Surrogate-model predictions for known or invented materials (not simulated directly)

| crystal | space group | system | method | IP [eV] |
|---|---|---|---|---|
| cesium hexafluorobromate(V) | R-3, rhombohedral | (21-31) facet | ML-r²SCAN | 7.99 |